Values estimated by a neural network for real and hypothetical materials (not calculations).

crystal & symmetry & functional & universal anisotropy factor A$_U$ \\
\hline
HfZr$_2$PtPd$_2$Al$_3$ & Amm2 & ML-DFT-r2SCAN & 0.95 \\